Estimates, from a fitted model

For each compound: ML-estimated bulk modulus B [GPa]; ML-estimated melting point [kelvin]; ML-estimated thermal conductivity κ [W/(m K)]
EuVTe4 (europium vanadium telluride): 32.4 1141 1.22
Cd0.3Ba0.7Se (cadmium barium selenide) (space group F-43m, no. 216): 42.0 1539 0.98
La-Hf-Fe compound LaHfFe: 60 1270 3.63
MnMo3: 245 2128 17.5
Ru7O3: 252 1609 16.0
B6CoH17K2: 14.1 526 2.16
Zr2SnGe: 117 1967 15.7
Na(AgAs3)4: 51 851 1.12
HfS0.93Te0.07O: 134 2149 3.66
Ni0.83Sb0.17 (nickel antimonide): 175 1384 24.1
Ba0.92Ni4Sb11.02Sn0.98: 78 1095 10.9
As2Cl8Hg: 11.8 351 0.55
DyVN4 (dysprosium vanadium nitride): 176 1813 8.3
ErGaB4 (erbium gallium boride): 178 2186 30.7
HfAs4Pb6V4O28: 65 1197 1.39
MnSiAu: 105 1189 11.7
In1.4Cr0.6S3 (indium chromium sulfide): 67 1336 1.45
NaP3 (sodium phosphide): 18.6 738 3.14
PbCl1.98F0.02: 33.6 770 0.60
Ba9Ta8Cr2S28 (barium tantalum chromium sulfide): 60 1593 0.66
Eu-In-Ir compound EuIn3Ir: 73 1344 13.6
Sr2MnO2Cu1.35Fe0.15S2 (space group I4/mmm): 77 1522 1.95
PrCuO3 (praseodymium copper oxide): 164 1729 4.65
Re-Pt compound Re0.62Pt0.38: 344 2608 41.4
Ca-Ni-Sn compound CaNi4Sn12: 82 981 19.4
BRh2Se3: 118 1291 6.2
BaDy3Se6TeTl3: 38.2 1523 0.64
BiINiO2: 47.2 1229 1.71
Sc6N5 (scandium nitride) (space group C2/m, no. 12): 191 2845 31.5
CRu2SiTb: 176 2030 15.8
BCO5Se: 28.9 738 4.62
B6Se0.98S0.02 (space group Pmna, no. 53): 150 2290 40.1